Estimated by a model fitted to DFT

Zr₅Te₄(110) with a Sn(110) overlayer by estimated r2SCAN+rVV10 → W_sep 1 J m⁻²
R-3m RbNdO2(10-14) on Fm-3m PbSe(110) by estimated r2SCAN+rVV10 → W_sep 0.6 J m⁻²
Pm-3m ZrRu(100) on Pnnm PtGe2(101) by estimated r2SCAN+rVV10 → W_sep 3.8 J m⁻²
CdTe(100) with a TaRu(101) overlayer by estimated r2SCAN+rVV10 (remark: this method failed a lab check: work of separation) → W_sep 1.8 J m⁻²
C2/m Ti8Se3(001) on Im-3m Na(110) by estimated r2SCAN+rVV10 → W_sep 1 J m⁻²
rhombohedral Ga₂O₃(0001) with a Cu₂CdGeTe₄(001) overlayer by estimated r2SCAN+rVV10 → W_sep 0.6 J m⁻²
HfSi(110) with a NbRh₃(110) overlayer by estimated r2SCAN+rVV10 → W_sep 4.9 J m⁻²
NdCd(110) with a Bi₄Se₃(0001) overlayer by estimated r2SCAN+rVV10 → W_sep 1.7 J m⁻²
cubic ZnS(110) with a Mo₂B(001) overlayer by estimated r2SCAN+rVV10 (remark: this method failed a lab check: work of separation) → W_sep 2.6 J m⁻²
LuNbO₄(010) with a LaCu₂(0001) overlayer by estimated r2SCAN+rVV10 (remark: this method failed a lab check: work of separation) → W_sep 1.2 J m⁻²
LaZn₅(101̄0) with a FeCo(110) overlayer by estimated r2SCAN+rVV10 → W_sep 3.3 J m⁻²
Te(101̄0) with a TiC(100) overlayer by estimated r2SCAN+rVV10 (remark: this method failed a lab check: work of separation) → W_sep 0.6 J m⁻²